Approximate values from a learned model for real and hypothetical materials (not calculations):

With ML-DFT (r2SCAN), we obtain for the (11-20) surface of rhombohedral Pr₂ZnZrO₆ [R-3, No. 148] (from the bulk band edges) (remark: 4f levels left out) an ionization energy of 6.1 eV.